Machine-learning estimates, not calculations

Crystal, Space group, Case, Method, Remark, Result
2H-WS2, P6_3/mmc, titanium substituting for tungsten next to the vanadium interstitial, ML-HSE, shallow levels aren't counted, (-1/0) charge transition level below the CBM 0.03 eV
rhombohedral LaAlO3, R-3c, Mg on Al's site next to interstitial Fe, estimated HSE, shallow levels aren't counted, (-1/0) charge transition level below the CBM 1.18 eV
HfO2, Pca21, B on Hf's site next to Si on Hf's site, ML-HSE, shallow levels aren't counted, (+1/+2) charge transition level below the CBM 5.36 eV
α-quartz SiO2, P3_221, yttrium substituting for silicon next to the fluorine interstitial, ML-predicted HSE, shallow levels aren't counted, (+1/+2) charge transition level below the CBM 7.71 eV
Si, -, iron on a lattice site next to the beryllium interstitial, ML-HSE, shallow levels aren't counted, (0/+2) charge transition level below the CBM 0.63 eV
bixbyite In2O3, -, sodium substituting for indium next to the nitrogen interstitial, ML-HSE, shallow levels aren't counted, donor ionization energy (0/+1) 1.19 eV
zinc-blende Si0.5Ge0.5, -, "hafnium substituting for germanium next to tungsten substituting for silicon, an ordered alloy", ML-HSE, shallow levels aren't counted, (+1/+2) charge transition level below the CBM 0.81 eV
sapphire (Al2O3), -, iron substituting for aluminum next to magnesium substituting for aluminum, ML-HSE, shallow levels aren't counted, (+1/+2) charge transition level below the CBM 7.95 eV
Al1 N1, -, silver substituting for aluminum next to the carbon interstitial, ML-predicted HSE, shallow levels aren't counted, (+1/+2) charge transition level below the CBM 4.42 eV
zircon (ZrSiO4), -, lanthanum substituting for zirconium next to tin substituting for silicon, ML-HSE, shallow levels aren't counted, donor ionization energy (0/+1) 6.29 eV
cubic Sc2O3, -, sulfur substituting for oxygen next to titanium substituting for scandium, surrogate HSE, shallow levels aren't counted, (+1/+3) charge transition level below the CBM 4.03 eV
rutile TiO2, P4_2/mnm, arsenic substituting for titanium next to chlorine substituting for oxygen, ML-HSE, shallow levels aren't counted, (0/+2) charge transition level below the CBM 0.63 eV